Estimated by a model fitted to DFT

Formula	Space group	System	Theory	Remark	Result
wurtzite GaN	-	nearest-neighbour pair of Al at a site normally held by Ga and the Ni interstitial	ML-estimated HSE06	-	stabilization energy of the pair in Al_Ga(0) + Ni_i(0) → Al_Ga–Ni_i(0) 0.05 eV
2H-MoS2	-	substitutional Zn on the Mo site and W on the Mo sublattice side by side	ML-predicted HSE06	-	binding energy of the complex formed via W_Mo(0) + Zn_Mo(-1) → W_Mo–Zn_Mo(-1) 0 eV
4H-SiC	P63mc	Bi_C-Sc_Si pair	estimated HSE06	-	Fermi-level-dependent binding energy at the conduction band's bottom 0.04 eV
diamond cubic Si	Fd-3m	interstitial N next to interstitial Na	ML-HSE06	shallow levels aren't counted	+2/+1 charge-state transition energy above the VBM 0.06 eV
bixbyite In2O3	-	nearest-neighbour pair of the S_O substitutional defect and a single Zn atom replacing In	estimated HSE06	-	binding energy when E_F lies at the host's own trapped hole's level 2.73 eV
anatase TiO2	-	Se interstitial [+4]	estimated HSE06	-	migration barrier 1.75 eV
diamond-cubic Ge	Fd-3m	Ca on Ge's site next to Sb on Ge's site	ML-HSE06	-	pair binding energy (Ca_Ge(0) + Sb_Ge(+1) → Ca_Ge–Sb_Ge(+1)) 0.57 eV
zinc-blende SiGe	-	complex of Nb replacing Si and vanadium replacing Si, modeled as an ordered alloy	ML-predicted HSE	shallow levels aren't counted	(0/-1) acceptor level above the valence band 0.8 eV
corundum (Al2O3)	-	F interstitial paired with interstitial O	ML-predicted HSE06	-	charge-neutral pair binding energy 0.76 eV
hafnon, HfSiO4	-	nearest-neighbour configuration of Be substituting for Hf and substitutional Y on the Hf site	ML-HSE06	shallow levels aren't counted	ε(0/-1) − E_V 0.91 eV
bulk hexagonal BN	-	La occupying one B site paired with an extra B atom between lattice sites at nearest-neighbour distance	ML-HSE06	-	binding energy (positive if they attract) (La_B(+1) + B_i(+2) → La_B–B_i(+3)) 0.98 eV
HfO2	Pca21	interstitial Mn atoms, q = +1, polar orthorhombic	estimated HSE06	-	migration barrier 2.41 eV
hexagonal La2O3	-	nearest-neighbor pair of Nb substituting for La and Nb substituting for La	estimated HSE06	-	binding energy (positive if they attract) (between neutral defects) 0.51 eV
wurtzite ZnO	-	F_O-N_i complex	ML-HSE06	-	complex binding energy for total charge 0 1.16 eV
rutile SnO2	P42/mnm	C_i-Li_i pair	ML-estimated HSE06	-	binding energy (attraction positive) for C_i(+4) + Li_i(+1) → C_i–Li_i(+5) -1.09 eV
β-Si3N4	-	C substituting for N directly beside the Re-on-Si substitution	ML-HSE06	shallow levels aren't counted	ε(0/-1) above the valence band maximum 4.01 eV